Machine-learning estimates, not calculations

formula, method, work of separation [J/m²]
P63/mmc Co(10-10) on Cmcm ZrGe2(001), estimated r2SCAN+rVV10, 3.29